Rough figures, taken from calculations and perturbed at random.

System: Fe_i diffusion in boron nitride (BN) (F-43m, no. 216, zinc-blende, +2 charge state) (remark: At the highest saddle the closed shell isn't the lowest electronic state); functional: approximate HSE06; migration energy (Em) for three-dimensional transport: 3.46 eV.
Checked the approximate HSE06 migration energy (Em) for three-dimensional transport for V_O-mediated F_O diffusion in hafnium(IV) silicate (HfSiO4) (I41/amd, no. 141, zircon-type, +1 charge state) and got 4.4 eV.
The approximate r²SCAN data give the migration energy (Em) for three-dimensional transport for V_Ta-mediated Zn_Ta diffusion in tantalum(IV) carbide (TaC) (Fm-3m, no. 225, rock-salt) (remark: The lowest form has the vacancy as far from the guest as the definition allows, so they may repel, and be kept together only by the definition) as 4.5 eV.
Going by approximate r²SCAN, the migration energy (Em) for three-dimensional transport for C migration by the vacancy mechanism in Si (Fd-3m, diamond-cubic, on Si's site, paired with a vacancy of Si, charge 0, unpaired electrons: 2) (remark: If the spin changes on the way, to 0 unpaired electrons, the barrier in r2SCAN could be as low as 2.46 eV; If the spin changes on the way, to 0 unpaired electrons, the barrier in HSE06 could be as low as 2.37 eV) should be 2.49 eV.
For reference, the approximate r²SCAN migration energy (Em) for three-dimensional transport for V_Cu-mediated Pd_Cu diffusion in copper (Cu) (Fm-3m, no. 225, fcc) is about 1.14 eV.
Checked the approximate HSE06 migration energy (Em) parallel to [0 0 1] for Fe migration by the interstitial mechanism in ZrSiO4 (I41/amd, zircon-type, charge 0, unpaired electrons: 2) and got about 0.58 eV.
We consider Ti_i diffusion in hafnium(IV) silicate (HfSiO4) (I41/amd, no. 141, zircon-type, +2 charge state, unpaired electrons: 2), for which the approximate HSE06 migration energy (Em) parallel to [0 0 1] is 0.6 eV.
Note on C migration by the interstitial mechanism in Ir (Fm-3m, fcc): migration energy (Em) for three-dimensional transport with approximate r²SCAN is about 1.53 eV.
The approximate r²SCAN migration energy (Em) for three-dimensional transport for V_Au-mediated Cu_Au diffusion in gold (Au) (Fm-3m, no. 225, fcc) is about 0.19 eV.
Density functional theory with approximate r²SCAN puts the migration energy (Em) for three-dimensional transport for Co_i diffusion in strontium titanium trioxide (SrTiO3) (I4/mcm, no. 140, tetragonal, +3 charge state, unpaired electrons: 2) (remark: If the spin changes on the way, to 4 unpaired electrons, the barrier in HSE06 could be as low as 1.76 eV) at about 0.86 eV.
The migration energy (Em) for three-dimensional transport that approximate HSE06 assigns to O migration by the interstitial mechanism in ZnTe (F-43m, zinc-blende, charge 0) is about 1.48 eV.
